orthorhombic CoRuSi (Pnma)
functional: ML-r2SCAN
plasma energy: 3.14 eV

interface between crystalline Ga3ZrC4 and a-Al2O3
functional: ML-r2SCAN
remark: a learned potential made the glass
work of separation W_sep without relaxation: 1.80 J/m²

amorphous Hf72Co28 oxide
functional: ML-r2SCAN+rVV10
remark: a learned potential made the glass
dens.: 8.77 g/cc

ErAu2/ZnO(10-10) stack
functional: ML-r2SCAN with HSE06 band edges
remark: this method failed a lab check; 4f levels left out
n-type barrier height: -0.37 eV

triclinic Nd24C2O35 (P-1)
functional: ML-r2SCAN+U
remark: without LO-TO splitting
highest Γ-point phonon frequency: 1025 cm-1

rhombohedral ordered Cd0.5Zn0.5S (R3m)
functional: ML-HSE06
ε_inf: 5.19

rhombohedral TiCoO3 (R-3)
functional: ML-r2SCANh
static dielectric constant: 20.9

InGaSb (In content 43.75%)/In0.375Al0.625As0.4375Sb0.5625 heterostructure, pseudomorphic on In0.5Al0.5As(001)
functional: ML-HSE06+SOC
remark: this method failed a lab check
conduction band offset E_c(In0.375Al0.625As0.4375Sb0.5625) − E_c(In0.4375Ga0.5625Sb): 0.30 eV

Cu(001) on ScN(001) (rock salt structure)
functional: ML-r2SCAN+rVV10 with HSE06 band edges
n-type barrier height: -0.18 eV

orthorhombic Li2Ge4S9 (110) (Imm2)
functional: ML-r2SCAN
surface energy σ: 0.31 J/m²

amorphous SiO2/HfO2 gate stack with 75% Ba–25% Ga oxide dipole layer
functional: ML-r2SCAN
remark: a learned potential made the glass; this method failed a lab check; the HfO2 is largely crystalline
ΔV_T: -1.064 V

orthorhombic Hf2TiO5 (Pnma)
functional: ML-r2SCAN+rVV10
G-modulus: 106 GPa

Fm-3m Ag(110) on P63cm YInO3(11-20)
functional: ML-r2SCAN+rVV10 with HSE06 band edges
remark: this method failed a lab check
n-type barrier height: 0.50 eV

monoclinic NH4Ga(NH3)O(PO4) (P21)
functional: ML-r2SCAN+U+rVV10 and HSE06
static dielectric constant: 5.68

cubic K2O (potassium oxide) (Fm-3m)
functional: ML-r2SCAN+rVV10
estimated band gap E_g: 2.26 eV

Co2NiIrAl4 (R-3m)
functional: ML-r2SCAN
E_f: -0.69 eV/atom